Properties predicted by machine learning.

Formula; Symmetry; System; Method; Remark; E(0/+1) - E_VBM [eV]
ScSiTe3; P-31m; substitutional F impurity at the Te site; ML-r2SCAN+rVV10 with HSE06 band edges; further charges may be stable; 1.07
Sc(BH4)3; Fm-3c; H vacancy; ML-DD-RSH-CAM; further charges may be stable; 4.38
BT2 (BaTi2O5); Pnma; substitutional Zn impurity at the Ti site; ML-r2SCAN with HSE06 band edges; further charges may be stable; 1.06
MgNiH4O4; P-3m1; O self-interstitial; ML-DFT-HSE06; further charges may be stable; 0.72
beryllium dichloride (BeCl2); Ibam; substitutional O impurity at the Cl site; ML-DD-RSH-CAM; further charges may be stable; 2.51
Nb3VO10; P-4; Mo on V's site; ML-r2SCAN with HSE06 band edges; further charges may be stable; 3.04
Zn2GaPN4; I-4; C on N's site; ML-r2SCAN with HSE06 band edges; further charges may be stable; 0.57
chalcopyrite BeSnP2; -; substitutional Na impurity at the Be site; ML-r2SCAN with HSE06 band edges; further charges may be stable; 0.07
CuGa2AsS2; I-4m2; substitutional Mg impurity at the Cu site; ML-r2SCAN with HSE06 band edges; further charges may be stable; 1.12
tungstia (WO3); Ama2; W vacancy; ML-DFT-HSE06; further charges may be stable; 1.07
Rb2BaB8O14; Pm; O self-interstitial; ML-DFT-HSE06; further charges may be stable; 1.09
barium zirconium oxide (BaZrO3); I4/mcm; substitutional La impurity at the Ba site; ML-r2SCAN with HSE06 band edges; further charges may be stable; 4.63
CZGeSe (Cu2ZnGeSe4); I-42m; substitutional Al impurity at the Ge site; ML-r2SCAN with HSE06 band edges; further charges may be stable; 0.01
ZnS; Fm-3m; F on S's site; ML-DD-RSH-CAM; further charges may be stable; 1.92
zinc selenite (ZnSeO3); Pnma; substitutional F impurity at the O site; ML-DFT-HSE06; further charges may be stable; 2.67
GaAl7N8; Cm; substitutional Si impurity at the Al site; ML-DFT-HSE06; further charges may be stable; 5.23
SrMg2N2; Cc; interstitial N; ML-r2SCAN+rVV10 with HSE06 band edges; further charges may be stable; 1.24
RbPd2Se3; R-3m; Rb vacancy; ML-DFT-HSE06; further charges may be stable; 0.08
Ca8TaSb6OsAu; C2/c; substitutional W impurity at the Sb site; ML-DD-RSH-CAM; further charges may be stable; 0.36
barium trisulfide (BaS3); P-421m; substitutional Fe impurity at the S site; ML-r2SCAN+rVV10 with HSE06 band edges; further charges may be stable; 0.72
MgRh2O4; C2/c; Mg on Rh's site; ML-DD-RSH-CAM; further charges may be stable; 0.39
calcium monosulfide (CaS); Fm-3m; S self-interstitial; ML-DD-RSH-CAM; further charges may be stable; 0.66
BaMgBiF; P4/nmm; substitutional Gd impurity at the Ba site; ML-r2SCAN+rVV10 with HSE06 band edges; "further charges may be stable; 4f levels left out"; 1.44
Hf2N2Se; Immm; N vacancy; ML-DFT-HSE06; further charges may be stable; 2.61